A fitted model's guesses (not calculations).

formula & symmetry & method & result \\
\hline
(110)-oriented Cr2Pt surface & #136 & ML-DFT-r2SCAN & work function 4.25 eV \\
Sn2OsRuPb2O8 & P-1 & ML-r²SCAN, quasi-harmonic to first order & mean linear thermal expansion at 300 K by r2SCAN 6.8 10⁻⁶/K \\